Learned estimates of DFT results for known or invented materials (not calculations)

When a N_O center in Ag2VO2(AsO4) (space group P-1) is calculated with ML-DD-RSH-CAM (remark: further charges may be stable), the transition level above valence band (+1/0) is 1.09 eV.
When an Al_F center in Al5O3F9 (space group R-3c) is calculated with ML-HSE (remark: further charges may be stable), the transition level above valence band (+1/0) is 5.64 eV.
We ran ML-r2SCAN with HSE06 band edges on a S_N center in BaSi2O2N2 (space group Pbcn) (remark: further charges may be stable) and found that its transition level above valence band (+1/0) is 4.12 eV.
We ran ML-r2SCAN+rVV10 with HSE06 band edges on a Zr_Sb center in KSbS2 (space group P-1) (remark: further charges may be stable) and found that its transition level above valence band (+1/0) is 1.80 eV.
When a Co_Cd center in HgCd3Te4 (space group I-42m) is calculated with ML-r2SCAN+rVV10 with HSE06 band edges (remark: further charges may be stable), the transition level above valence band (+1/0) is 0.01 eV.
We ran ML-DD-RSH-CAM on a Cd_As center in Li4Ca3V2As2O13 (space group P-4) (remark: further charges may be stable) and found that its transition level above valence band (+1/0) is 2.08 eV.
We ran ML-HSE on a Te_Bi center in Ba4Bi2O (space group I4mm) (remark: further charges may be stable) and found that its transition level above valence band (+1/0) is 1.07 eV.
We ran ML-DD-RSH-CAM on O vacancy in LaInO3 (space group Pnma) (remark: further charges may be stable) and found that its transition level above valence band (+1/0) is 3.60 eV.
When a v_N center in MgCN2 (space group Pna2_1) is calculated with ML-HSE (remark: further charges may be stable), the transition level above valence band (+1/0) is 3.80 eV.
When a Nb_Sn center in Be2Sn2As3P (space group C2) is calculated with ML-HSE (remark: further charges may be stable), the transition level above valence band (+1/0) is 0.19 eV.
We ran ML-DD-RSH-CAM on interstitial In in HgBe3Se4 (space group Pmn21) (remark: further charges may be stable) and found that its transition level above valence band (+1/0) is 2.60 eV.
When an In_i center in InTaO4 (space group P2/c) is calculated with ML-r2SCAN with HSE06 band edges (remark: further charges may be stable), the transition level above valence band (+1/0) is 4.66 eV.